compound	symmetry	functional	result
Nb3SBr7	P3m1, trigonal	ML-r²SCAN and r²SCAN+rVV10	ε_inf 6.43
BaFe4W3O16	P4/mmm	ML-HSE	ε_inf 4.93
Ag2In2TeS3	C2, monoclinic	ML-r²SCAN and r²SCAN+rVV10	ε_inf 7.44
Sr3NiIrO6 (strontium nickel iridium oxide)	R-3c, rhombohedral	ML-PBEsol+U	ε_inf 6.31
Ba2BiTaO6 (barium bismuth tantalum oxide)	Fm-3m, cubic	ML-r²SCAN	r2SCAN electronic dielectric constant 5.09
Sr3O2Cl2	P21/c, monoclinic	ML-r²SCAN	ε_inf 3.06
OsSi7O16	P1	ML-r²SCAN	ε_inf 2.54
Mg3IrO6	P21/c	ML-HSE	ε_inf 5.60
rubidium indium diselenide	I4/mcm, tetragonal	ML-r²SCAN and r²SCAN+rVV10	ε_inf 5.09
PtSiSb	Pbca, orthorhombic	ML-r²SCAN	r2SCAN electronic dielectric constant 26.3
Pb2Ti6O13 (lead titanium oxide)	C2/m, monoclinic	ML-HSE	ε_inf 5.83
Sr5As3H	P63/mcm, hexagonal	ML-r²SCAN and r²SCAN+rVV10	ε_inf 8.1